Machine-learning estimates, not calculations

R-3m HgIn (10-14)/P-3m1 magnesium chloride (0001) by ML-r2SCAN+rVV10 (remark: this method failed a lab check: work of separation) -> separation work 0.22 J m-2
P21/c Pd7Se2(001) on P4/nmm CaHCl(001) by ML-r2SCAN+rVV10 (remark: this method failed a lab check: work of separation) -> separation work 0.46 J m-2
I4/mmm Ca4Bi2O (001)/P213 zirconium oxysulfide (110) by ML-r2SCAN+rVV10 -> separation work 0.72 J m-2
P-3m1 magnesium iodide (0001)/F-43m cadmium selenide (110) by ML-r2SCAN+rVV10 -> separation work 0.16 J m-2
P4/mmm NbIr (110)/P4/nmm tin monoxide (001) by ML-r2SCAN+rVV10 (remark: this method failed a lab check: work of separation) -> separation work 1.82 J m-2
Im-3m tungsten (100)/F-43m gallium antimonide (100) by ML-r2SCAN+rVV10 (remark: this method failed a lab check: work of separation) -> separation work 3.36 J m-2
Cmcm Nb2B3 (010)/P4132 Ta3Al2C (100) by ML-r2SCAN+rVV10 -> separation work 5.09 J m-2
Pbca zinc monoantimonide (010)/R-3m AgScO2 (0001) by ML-r2SCAN+rVV10 -> separation work 1.21 J m-2